Approximate values: calculated results with some random noise added.

Approximate DFT-HSE06 | Br(i) migration in diamond-cubic Si (charge state +1) (remark: The program warned of excitonic_instability at the lowest form or on the highest hop, so an electronic state may not be the lowest; At the highest saddle the closed shell isn't the lowest electronic state; If the spin changes on the way, to 2 unpaired electrons, the barrier in r2SCAN in the smaller cell could be as low as 1.60 eV) | ΔEm for 3D migration | about 2.1 eV
Entry for diffusion of the Bi(Ge)-V(Ge) complex in diamond-cubic Ge (charge state -2, unpaired electrons: 1) (remark: At the lowest form or the saddle a carrier is only weakly bound, and spreads over much of the supercell; The program warned of excitonic_instability at the lowest form or on the highest hop, so an electronic state may not be the lowest): approximate DFT-HSE06 ΔEm for 3D migration = 1.49 eV.
Method: approximate DFT-HSE06; property: ΔEm for 3D migration; structure: Br(i) migration in diamond-cubic Si (charge state +1) (remark: The program warned of excitonic_instability at the lowest form or on the highest hop, so an electronic state may not be the lowest; At the highest saddle the closed shell isn't the lowest electronic state; If the spin changes on the way, to 2 unpaired electrons, the barrier in r2SCAN in the smaller cell could be as low as 1.60 eV); value: 2.2 eV.
The ΔEm for 3D migration obtained with approximate DFT-HSE06 for Ta(i) migration in diamond-cubic Ge (charge state +2, unpaired electrons: 3) is 2.04 eV.
In approximate DFT-r2SCAN, the ΔEm for 3D migration associated with Cl(i) migration in rocksalt MgO (charge state +1) is 2.41 eV.
As for Pt(i) migration in orthorhombic YF3 (charge state 0), the migration barrier along [0 1 0] with approximate DFT-r2SCAN comes out at 1.20 eV.
For a system consisting of diffusion of the Cr(Mo)-V(Mo) complex in bcc Mo, the approximate DFT-r2SCAN ΔEm for 3D migration is 1.15 eV.
Method: approximate DFT-r2SCAN; property: ΔEm for 3D migration; structure: In migration by the vacancy mechanism in Cu (Fm-3m, fcc, on Cu's site, paired with a vacancy of Cu); value: 0.73 eV.
The table lists the approximate DFT-r2SCAN ΔEm for 3D migration for Ca(i) migration in rhombohedral LiTaO3 (charge state +2) (remark: In r2SCAN the search met a form with two or more host atoms on other elements' sites, 3.2 eV under the path's top) as 5.0 eV.
Next is diffusion of the In(Zn)-V(Zn) complex in zincblende ZnTe (charge state -1), where approximate DFT-r2SCAN puts the ΔEm for 3D migration at about 1.0 eV.
For B(i) migration in diamond-cubic Si (charge state -1), the ΔEm for 3D migration expected from approximate DFT-HSE06 is 0.58 eV.
